According to ML-r2SCAN, Ca3Hf3Zr3Sc6As13 (space group #119) has an elastic tensor component C44 of 45.2 GPa.
At the ML-r²SCAN+U level, CaCu3Zn4O12 (space group #204) shows an elastic tensor component C44 of 68.1 GPa.
According to ML-r2SCAN, LiNO3 (lithium nitrate) (space group #167) has an elastic tensor component C44 of 26.2 GPa.
According to ML-r2SCAN, BaPdPtSn (space group #160) has an elastic tensor component C44 of 17.2 GPa.
At the ML-r²SCAN+U level, Ca2MnTeO6 (space group Fm-3m) shows an elastic tensor component C44 of 58.0 GPa.
According to ML-r2SCAN, Ca4InGe3 (space group #25) has an elastic tensor component C44 of 30.6 GPa.
At the ML-r2SCAN level, Zr3Al2CuZn3 (space group #189) shows an elastic tensor component C44 of 105.6 GPa.
At the ML-r2SCAN level, Zr2Hf3Ru (space group #190) shows an elastic tensor component C44 of 53.5 GPa.
At the ML-r2SCAN level, Ba2Nb3Cu4Ga (space group #115) shows an elastic tensor component C44 of 25.8 GPa.
According to ML-r²SCAN+rVV10, Hg2ZnSeS2 (space group #36) has an elastic tensor component C44 of 15.5 GPa.
According to ML-r2SCAN, BaCu2O4 (space group #12) has an elastic tensor component C44 of 17.4 GPa.
According to ML-r²SCAN+rVV10, Ca6CuBi2 (space group #189) has an elastic tensor component C44 of 26.7 GPa.
At the ML-r2SCAN level, Ca3Cu4Ga4 (space group #217) shows an elastic tensor component C44 of 29.1 GPa.
According to ML-r2SCAN, Ca2PdSi3 (space group P6/mmm) has an elastic tensor component C44 of 35.3 GPa.
According to ML-r2SCAN, ScHfTi2As2 (space group #107) has an elastic tensor component C44 of 82.0 GPa.
At the ML-r2SCAN level, SrPd2Al5 (space group Immm) shows an elastic tensor component C44 of 43.3 GPa.
At the ML-r2SCAN level, Tc3Co (space group #194) shows an elastic tensor component C44 of 141.3 GPa.
According to ML-r2SCAN, CaMgPtGe2 (space group #119) has an elastic tensor component C44 of 49.5 GPa.
At the ML-r2SCAN level, Hf3Al (space group #194) shows an elastic tensor component C44 of 65.7 GPa.
At the ML-r2SCAN level, TmCrBO6 (space group P-1) shows an elastic tensor component C44 of 37.6 GPa.
At the ML-r²SCAN+rVV10 level, Cs2AgVS4 (space group #70) shows an elastic tensor component C44 of 3.3 GPa.
At the ML-r²SCAN+U level, TiSe3O9 (space group Cc) shows an elastic tensor component C44 of 22.8 GPa.
At the ML-r2SCAN level, Y4Mg8Ta3Cu15 (space group #38) shows an elastic tensor component C44 of 39.8 GPa.
According to ML-r2SCAN, Ca5Cu2Pd (space group #140) has an elastic tensor component C44 of 17.8 GPa.
According to ML-r2SCAN, Sr7V3Mo4O24 (space group P-6c2) has an elastic tensor component C44 of 68.9 GPa.
At the ML-r2SCAN level, PuSn4 (space group P4/mbm) shows an elastic tensor component C44 of 26.7 GPa.
At the ML-r2SCAN level, DyCu2Sn (space group Fm-3m) shows an elastic tensor component C44 of 50.4 GPa.
At the ML-r2SCAN level, SnSb5 (space group #65) shows an elastic tensor component C44 of 15.2 GPa.
At the ML-r²SCAN+rVV10 level, La4SbAs2N (space group #10) shows an elastic tensor component C44 of 45.4 GPa.
According to ML-r2SCAN, ScMg2In (space group #63) has an elastic tensor component C44 of 39.4 GPa.
At the ML-r²SCAN+rVV10 level, BaCoZnP (space group #129) shows an elastic tensor component C44 of 10.3 GPa.
At the ML-r2SCAN level, CdSc4S5 (space group #87) shows an elastic tensor component C44 of 31.4 GPa.